Estimates for ideal, clean interfaces

## hexagonal Be(0001)/rhombohedral RbYS₂(101̄4)
ML-estimated r2SCAN+rVV10 results
remark: this method failed a lab check: work of separation
work of separation: 0.6 J m-2

## hexagonal YGa₂(0001)/hexagonal Nb₃Te₄(101̄0)
ML-estimated r2SCAN+rVV10 results
work of separation: 1.7 J m-2

## cubic V₃Si(110)/cubic Laves phase NdPt₂(110)
ML-estimated r2SCAN+rVV10 results
work of separation: 4.4 J m-2

## α-W(110)/hexagonal Cd(0001)
ML-estimated r2SCAN+rVV10 results
work of separation: 2.7 J m-2